Surrogate-model predictions

At the estimated HSE06 level, the (Li_i + As_Ga) complex in β-Ga2O3 shows a binding energy for neutral defects (energy released on pairing) of 0.19 eV. According to ML-HSE06, S on Si's site next to vanadium (V, which isn't a vacancy) on C's site in 4H-SiC in P63mc has a binding energy for (S_Si-vanadium_C) (q = 0) from S_Si (q = 0) + vanadium_C (q = 0) (energy released on pairing) of 1.92 eV. According to ML-estimated HSE06, the (K_Ga + In_Ga) complex in wurtzite GaN in P6_3mc has a binding energy for (In_Ga-K_Ga) (q = +1) from In_Ga (q = 0) + K_Ga (q = +1) (energy released on pairing) of 0.05 eV. According to estimated HSE06, Y on Hf's site next to interstitial Cr in HfO2 in Pca21 (remark: shallow levels aren't counted) has a (2+/+) defect level below the bottom of the conduction band of 3.78 eV. At the ML-predicted HSE06 level, the (V_Sc + Sb_Sc) complex in bixbyite Sc2O3 shows a binding energy for (Sb_Sc-V_Sc) (q = -1) from Sb_Sc (q = +2) + V_Sc (q = -3) (energy released on pairing) of 1.84 eV. At the ML-predicted HSE06 level, the (Na_i + C_La) complex in hexagonal La2O3 shows a binding energy for (C_La-Na_i) (q = -6) from C_La (q = -5) + Na_i (q = -1) (energy released on pairing) of 1.66 eV. At the estimated HSE06 level, Mo_i diffusion in ZrO2 in P2_1/c (monoclinic, triply positive) shows a migration barrier of 2.45 eV. At the surrogate HSE06 level, Ag on Si's site next to interstitial H in zinc-blende SiGe in F-43m (an ordered alloy) shows a binding energy for Fermi level in the middle of the gap (energy released on pairing) of 0.89 eV. According to estimated HSE06, P on O's site next to Sr on Y's site in cubic Y2O3 in Ia-3 has a binding energy for (P_O-Sr_Y) (q = +4) from P_O (q = +5) + Sr_Y (q = -1) (energy released on pairing) of 1.96 eV. According to ML-HSE06, the (Na_i + Ca_Al) complex in α-Al2O3 has a binding energy for neutral defects (energy released on pairing) of 7.62 eV. At the ML-HSE06 level, the (Be_i + Re_W) complex in 2H-WS2 shows a binding energy for Fermi level in the middle of the gap (energy released on pairing) of 0.24 eV. At the ML-r²SCAN level, vacancy-assisted diffusion of substitutional Fe on Ta sites in TaC in Fm-3m (rock-salt) shows a migration barrier of 4.62 eV. At the ML-HSE06 level, the (W_B + Si_B) complex in zinc blende BN (remark: shallow levels aren't counted) shows a (3+/2+) defect level above the top of the valence band of 1.76 eV. At the estimated HSE06 level, the (B_Si + Ag_Si) complex in β-Si3N4 shows a binding energy for (Ag_Si-B_Si) (q = -1) from Ag_Si (q = 0) + B_Si (q = -1) (energy released on pairing) of 0.83 eV. According to surrogate HSE06, Ni at an interstitial site complexed with substitutional Ge on the Ce site in ceria (CeO2) (remark: shallow levels aren't counted) has a (4+/3+) defect level above the top of the valence band of 0.91 eV. At the ML-estimated r²SCAN level, Ti_i diffusion in ZrSiO4 in I4_1/amd (zircon-type, singly positive) shows a migration barrier of 0.67 eV. At the ML-predicted HSE06 level, Sc on Hf's site next to Ti on Zr's site in HfZrO4 in Pc (an ordered alloy) shows a binding energy for (Sc_Hf-Ti_Zr) (q = -1) from Sc_Hf (q = -1) + Ti_Zr (q = 0) (energy released on pairing) of 0.09 eV. According to ML-estimated HSE06, the (Zr_Ga + N_As) complex in ZB GaAs has a binding energy for Fermi level at the conduction band minimum (energy released on pairing) of 0.57 eV. At the ML-predicted HSE06 level, P_i diffusion in SrTiO3 in I4/mcm (tetragonal, singly positive) shows a migration barrier of 1.29 eV. At the ML-HSE06 level, the (K_i + C_Se) complex in 2H-WSe2 shows a binding energy for Fermi level at the conduction band minimum (energy released on pairing) of 1.15 eV. At the estimated HSE06 level, P on Mo's site next to Sn on Mo's site in 2H-MoS2 in P63/mmc (remark: shallow levels aren't counted) shows a (-/2-) defect level below the bottom of the conduction band of 0.66 eV. According to ML-predicted HSE06, the (Cr_i + V_O) complex in rutile GeO2 has a binding energy for neutral defects (energy released on pairing) of 1.67 eV. According to ML-HSE06, the (Be_i + S_O) complex in wurtzite BeO (remark: shallow levels aren't counted) has a (0/2-) defect level above the top of the valence band of 8.29 eV. At the ML-predicted HSE06 level, Li on Si's site next to interstitial N in alpha-quartz SiO2 in P3221 shows a binding energy for (Li_Si-N_i) (q = -1) from Li_Si (q = -1) + N_i (q = 0) (energy released on pairing) of 4.06 eV. According to ML-predicted HSE06, the (Ni_i + In_Ge) complex in diamond-cubic Ge in Fd-3m has a binding energy for (In_Ge-Ni_i) (q = 0) from In_Ge (q = -1) + Ni_i (q = 0) + h⁺ (energy released on pairing) of 0.39 eV. According to ML-estimated HSE06, the (V_Se + Mg_Zn) complex in zinc blende ZnSe (remark: shallow levels aren't counted) has a (2+/0) defect level above the top of the valence band of 1.32 eV. At the ML-estimated HSE06 level, In on Al's site next to a vacancy of Al in wurtzite AlN in P63mc (remark: shallow levels aren't counted) shows a (+/0) defect level above the top of the valence band of 0.94 eV. At the estimated HSE06 level, the (Li_i + Co_i) complex in zinc blende ZnS in F-43m shows a binding energy for Fermi level in the middle of the gap (energy released on pairing) of -0.26 eV. At the ML-predicted HSE06 level, the (S_O + La_Zn) complex in InGaZnO4 in P2/m (long-range-ordered alloy) (remark: shallow levels aren't counted) shows a (3+/+) defect level above the top of the valence band of 0.86 eV. According to ML-estimated HSE06, S on P's site next to Sr on Ga's site in zinc-blende GaP in F-43m has a binding energy for Fermi level at the conduction band minimum (energy released on pairing) of 0.79 eV. At the surrogate HSE06 level, Cr_i diffusion in CdTe in F-43m (zinc-blende, singly positive) shows a migration barrier of 0.49 eV. According to ML-estimated HSE06, the (Se_O + Be_Mg) complex in MgO in Fm-3m (remark: shallow levels aren't counted) has a (3+/2+) defect level below the bottom of the conduction band of 6.09 eV.